{"formula": "BeAl3CrGaTe4O5", "sg": "P-421m", "xc": "ML-r²SCAN", "formation energy per atom [eV/atom]": -1.82}
{"formula": "La2ScInTe6", "sg": "Cm", "xc": "ML-r2SCAN and r2SCAN+rVV10", "high-frequency dielectric constant": 10.0}